Estimates, from a fitted model

For each compound: ML-estimated average atomic volume [Å³]; ML-estimated bulk modulus [GPa]; ML-estimated shear modulus [GPa]; ML-estimated room-temperature thermal conductivity [W/(m K)]; ML-estimated heat of formation [eV/atom]
VRu2Si | 12.84 260 133 21 -0.58
MoS2Ru3Br7O | 24.5 24 11.7 1.3 -0.61
DyGa2Co2Si | 15.29 130 71 11 -0.58
HgFe2Si3 | 14.59 130 70 6.0 -0.16
HfN4O12 | 13.64 18 12.2 1.8 -0.79
TlKAs2H10O12 | 10.86 29 12.6 1.2 -1.2
Ba2NaH7S2O4 | 13.86 28 14.3 1.2 -1.5
TiZr3Ba4O12 | 14.21 150 99 3.7 -3.6
CdErTe2ClO6 | 16.63 48 24.2 1.1 -1.9
Bi2NaF12 | 15.03 17 11.5 1.1 -1.9
H13OsN5Cl2O2 | 9.91 18 8.6 1.8 -0.38
Ca4Mn3NbO12 | 11.05 160 86 2.1 -2.8
AlMgLiF6 | 10.27 80 50 6.9 -3.8
In2Se5Zn2 | 25.5 45 19.0 2.0 -0.69
NiMg2H5 | 8.78 57 39.6 4.9 -0.24
LiAgH4C5O7 | 10.43 23 11.6 1.6 -0.9